The numbers that follow are not calculations or measurements: all are machine-learned estimates of what the specified method would give. Some random noise has been added.

If you need the segregation energy (negative when the best interface site is more stable than a site inside the semiconductor) for an interface between Hf2Ga3 (relaxed from COD 1522706) and Si(110) containing one N atom in place of a host Si atom (remark: an idealized interface), estimated r2SCAN gives -3.7 eV.
Method: estimated r2SCAN; property: bulk-to-interface segregation energy; structure: the Cr interstitial at the buried interface of Pt2Sn3-covered Si(001) (remark: an idealized interface); value: -1.0 eV.
The table lists the estimated r2SCAN interfacial segregation energy for Be substituting for Ge located at the Ge(111)/C49-TiSi2 boundary (remark: an idealized interface) as -0.9 eV.
Our estimated r2SCAN estimate of the energy of segregation (dopant at the optimal interface site minus dopant in the semiconductor) for Al on a host lattice site at the interface that Ge(111) forms with Ir2Si (remark: an idealized interface) is -0.6 eV.
Question: For Sn on a host lattice site at the SiGe(110) face beneath a layer of Ti5Ge3 (remark: an idealized interface), what is the interface segregation energy (lowest-energy interface site minus semiconductor bulk site) in estimated r2SCAN? Answer: -0.2 eV.
For an extra Ag atom between lattice sites at the interface of Cu3Se2 on Si(001) (remark: an idealized interface), the dopant segregation energy expected from estimated r2SCAN is -1.9 eV.
Based on estimated r2SCAN, the interface segregation energy (lowest-energy interface site minus semiconductor bulk site) for the Ag interstitial at an interface site in the ScSi/Si(111) stack (remark: an idealized interface) is estimated at -1.1 eV.
Q: What is the estimated r2SCAN dopant segregation energy (best interface site relative to the semiconductor interior, negative if the interface is preferred) for Se at a site normally held by Si sitting between the Na film and the Si(110) surface (remark: an idealized interface)? A: about -2.88 eV.
We consider one Bi atom in place of a host Si atom in the interfacial region of V3Si (A15)/Si(110) (remark: an idealized interface), for which the estimated r2SCAN interface segregation energy (referenced to the dopant inside the semiconductor, negative if the best interface site attracts it) is -1.8 eV.
For the segregation energy (best interface site versus semiconductor bulk, negative values favour pile-up) for a single Fe interstitial at the interface between Nb2Se and Si(001) (remark: an idealized interface), the estimated r2SCAN value is about -1.20 eV.
For reference, the estimated r2SCAN dopant segregation energy for amorphous HfO2 on Si3Ge(001) with one Mn atom in an interstitial position at the interface (remark: an idealized interface; a learned potential made the glass) is 0.30 eV.
If you need the dopant segregation energy for H at an interstitial site placed at the Er5Si3 (Mn5Si3 type)-on-Ge(111) interface (remark: an idealized interface), estimated r2SCAN gives -1.8 eV.
In the estimated r2SCAN description of a single Li interstitial at the buried interface of Lu3Si5 (AlB2 type with ordered vacancies)-covered Ge(110) (remark: an idealized interface), the interface segregation energy (lowest-energy interface site minus semiconductor bulk site) is -0.4 eV.
The entry for an interstitial F atom located at the Si(001)/amorphous Ga0.7La0.3O1.5 boundary (remark: an idealized interface; a learned potential made the glass) records the estimated r2SCAN dopant segregation energy (best interface site relative to the semiconductor interior, negative if the interface is preferred) as -1.7 eV.
Next is an interface between Mo3Si (A15) and Si(111) containing interstitial Li (remark: an idealized interface), where estimated r2SCAN puts the segregation energy (dopant energy at the best interface site minus that inside the semiconductor) at -0.73 eV.
For the interface segregation energy (lowest-energy interface site minus semiconductor bulk site) of the Pt interstitial placed at the Pt3Pb (relaxed from COD 1523554)-on-Si(001) interface (remark: an idealized interface), estimated r2SCAN yields -1.61 eV.
The best-site segregation energy (interface minus semiconductor interior) that estimated r2SCAN assigns to the Sn-on-Ge substitution at the buried interface of amorphous Al2Si2O7-covered Ge(001) (remark: an idealized interface; a learned potential made the glass) is about -0.4 eV.
Density functional theory with estimated r2SCAN puts the solute segregation energy (energy with the dopant at its preferred interface site less that with it in the semiconductor) for Zn at a site normally held by Si at the interface that Si(001) forms with amorphous Ho2Si2O7 (remark: an idealized interface; a learned potential made the glass) at -0.4 eV.
